1. F-43m InP(110) on Pnma CaTiO3(010): ML-r²SCAN+rVV10 with HSE06 band edges ΔE$_v$ (InP relative to CaTiO$_3$) 2.5 eV